According to ML-r2SCAN meta-GGA, the SrGe/BeTe(001) contact has an interfacial energy σ of -0.86 J/m².

At the ML-r²SCAN+U level, Eu2Mn(BO3)2 in C2/m shows a predicted band gap of 0.36 eV.

At the ML-r2SCAN meta-GGA level, HfSiO4 with a LaPt overlayer (remark: a learned potential made the glass) shows a rigid work of separation of 1.97 J/m².

According to ML-r²SCAN with HSE06 band edges, Al on Zn's site in NaZnP in P4/nmm (remark: further charges may be stable) has an ε(+1/0) − E_v of 1.78 eV.

According to ML-r2SCAN meta-GGA, the (123) face of Pt5Na6C in Immm has an E_surf of 0.66 J/m².

According to ML-r²SCAN+rVV10, ordered Ba0.5Sr0.5S in R-3m has an incompressibility of 49.8 GPa.

According to ML-r²SCAN+rVV10 with HSE06 band edges, monolayer PtS2 on Cu(110) (remark: this method failed a lab check) has an n-type SBH of 0.99 eV.

At the ML-r²SCAN+rVV10 with HSE06 band edges level, the 4H SiC(10-10)/Mg2Si(110) heterojunction shows a valence band discontinuity ΔE_v (positive if higher in SiC) of -1.26 eV.

At the ML-DFT-LDA level, Nb5Sn4 in I4/m shows a predicted band gap of 0.00 eV.

At the ML-r2SCAN meta-GGA level, the (110) surface of VO(TaO4) in Pnma shows a VBM depth below vacuum of 8.49 eV.

At the ML-r2SCAN meta-GGA level, Ba2Si4GePb4O18 in Pnma (remark: without LO-TO splitting) shows a top zone-centre optical mode of 1058 cm-1.

At the ML model of the study of a defect (r²SCAN, against HSE06's band edges) level, an Ag(P) center in NaZnPSe4 in I-4 (remark: further charges may be stable) shows a ΔE_f of the defect at midgap under optimal growth conditions for its formation of 1.63 eV.

According to ML-r2SCAN meta-GGA, ZnS2O5 in Pbcn (remark: without LO-TO splitting) has a top zone-centre optical mode of 1153 cm-1.

According to ML-r²SCAN+U+rVV10, nickel sulphate (NiSO4) in P2/m has an electron effective mass of 14.3 m0.

At the ML-HSE06 hybrid DFT level, GdBiOS2 in P4/nmm shows a predicted band gap of 1.19 eV.

At the ML-HSE06 + SOC level, an In0.75Ga0.25As0.8125Sb0.1875/InP heterostructure, pseudomorphic on InP(001) (remark: this method failed a lab check) shows a conduction band discontinuity ΔE_c (positive if higher in InP) of 0.38 eV.